A fitted model's guesses for materials that may not exist (not calculations)

According to ML-r2SCAN+rVV10, In4SnS4 (Pa-3) has an isotope-pure κ_ph at T = 300 K, averaged over directions (BTE, r2SCAN) of 4 W m⁻¹ K⁻¹. According to ML-r2SCAN+rVV10, Al3In3Sb2Te6 (P1) has an isotope-pure κ_ph at T = 300 K, averaged over directions (BTE, r2SCAN) of 3 W m⁻¹ K⁻¹.